Surrogate-model predictions

At the ML-r2SCAN+rVV10 level, C15 YRh<sub>2</sub>(111) on L12 VRh<sub>3</sub>(100) shows an interface separation energy of 4.03 J/m2.